Machine-learning estimates, not calculations

trigonal HfTe2(0001) on a tetragonal LaOBr(001) substrate by estimated r2SCAN+rVV10 (remark: this method failed a lab check: work of separation) => work of separation 0.18 J/m²
hexagonal TiB2(0001) on a cubic NdB6(111) substrate by estimated r2SCAN+rVV10 => work of separation 4.26 J/m²
face-centered cubic Pt(111) on a γ-Ni(100) substrate by estimated r2SCAN+rVV10 => work of separation 4.94 J/m²
cubic YH2(111) on a 4H SiC(0001)B substrate by estimated r2SCAN+rVV10 (remark: this method failed a lab check: work of separation) => work of separation 2.97 J/m²
monoclinic Nb2Se(100) on an orthorhombic Te2SO7(010) substrate by estimated r2SCAN+rVV10 (remark: this method failed a lab check: work of separation) => work of separation 0.56 J/m²
Fm-3m AgBr(100) on P-4m2 AlInAs2(001) [zincblende (100)] by estimated r2SCAN+rVV10 => work of separation 0.95 J/m²
tetragonal MoO2(100) on a tetragonal CdSnAs2(101) substrate by estimated r2SCAN+rVV10 (remark: this method failed a lab check: work of separation) => work of separation 0.42 J/m²
hexagonal Ti2InN(0001) on a tetragonal ZrH2(101) substrate by estimated r2SCAN+rVV10 => work of separation 3.21 J/m²
Im-3m Mo(111) on P-3m1 MgAl2C2(0001) by estimated r2SCAN+rVV10 (remark: this method failed a lab check: work of separation) => work of separation 2.52 J/m²
R-3m LiPb(11-20) on Pna21 CdP2(100) by estimated r2SCAN+rVV10 (remark: this method failed a lab check: work of separation) => work of separation 0.9 J/m²
cubic CrN(100) on a hexagonal Al5C3N(0001) substrate by estimated r2SCAN+rVV10 => work of separation 1.86 J/m²
P42/mnm SnO2(100) on Fm-3m RbBr(100) by estimated r2SCAN+rVV10 => work of separation 0.37 J/m²
monoclinic NbSb2(10-1) on an orthorhombic WTe2(001) substrate by estimated r2SCAN+rVV10 => work of separation 0.32 J/m²
hexagonal WB2(10-12) on a rhombohedral InF3(01-12) substrate by estimated r2SCAN+rVV10 (remark: this method failed a lab check: work of separation) => work of separation 1.34 J/m²
Fm-3m YB12(111) on P-31c Ti6O(0001) by estimated r2SCAN+rVV10 => work of separation 8.65 J/m²
orthorhombic CuTe(001) on a tetragonal ZnGeP2(110) substrate by estimated r2SCAN+rVV10 (remark: this method failed a lab check: work of separation) => work of separation 0.28 J/m²
cubic VFeSb(110) on a rhombohedral KYS2(10-14) substrate by estimated r2SCAN+rVV10 => work of separation 0.89 J/m²
P-3m1 Co2AlSi2(0001) on Fd-3m YNi2(111) by estimated r2SCAN+rVV10 => work of separation 3.39 J/m²
cubic VH2(111) on an orthorhombic HfSi(110) substrate by estimated r2SCAN+rVV10 => work of separation 1.99 J/m²
tetragonal ZrSiSe(001) on a hexagonal MgTe(10-10) substrate by estimated r2SCAN+rVV10 (remark: this method failed a lab check: work of separation) => work of separation 0.3 J/m²
P-Ti3AlC(110) on a tetragonal Ta3B2(111) substrate by estimated r2SCAN+rVV10 => work of separation 4.96 J/m²
P6/mmm LaCu2(10-11) on Fd-3m Ge(111) by estimated r2SCAN+rVV10 (remark: this method failed a lab check: work of separation) => work of separation 2.17 J/m²
In(101)/TiSi2(001) (C54 type) interface by estimated r2SCAN+rVV10 (remark: this method has passed no lab check, and failed one on pairs that react) => work of separation 1.67 J/m²
orthorhombic BaPd(010) on a cubic MgSe2(100) substrate by estimated r2SCAN+rVV10 (remark: this method failed a lab check: work of separation) => work of separation 2.77 J/m²
orthorhombic PdGe(111) on a cubic Rb2O(100) substrate by estimated r2SCAN+rVV10 (remark: this method failed a lab check: work of separation) => work of separation 0.61 J/m²
cubic YZn(110) on a cubic Mg3P2(110) substrate by estimated r2SCAN+rVV10 (remark: this method failed a lab check: work of separation) => work of separation 1.76 J/m²
hexagonal Sc5Ge3(0001) on a hexagonal CdS(10-10) substrate by estimated r2SCAN+rVV10 (remark: this method failed a lab check: work of separation) => work of separation 1.88 J/m²
orthorhombic Nb2C(201) on a β-DyH2(111) substrate by estimated r2SCAN+rVV10 => work of separation 2.48 J/m²
rhombohedral Bi(01-12) on a ζ-Fe2N-type V2C(010) substrate by estimated r2SCAN+rVV10 => work of separation 2.64 J/m²
tetragonal FePd(101) on a cubic MgPd(111) substrate by estimated r2SCAN+rVV10 => work of separation 2.87 J/m²
CuZn(110)/monoclinic tungsten trioxide-structured WO3(001) interface by estimated r2SCAN+rVV10 (remark: this method failed a lab check: a work of adhesion's change between two substrates) => work of separation 0.76 J/m²
TiSi2(021) [Cmcm] on a CsCl-type VTc(111) substrate by estimated r2SCAN+rVV10 => work of separation 4.61 J/m²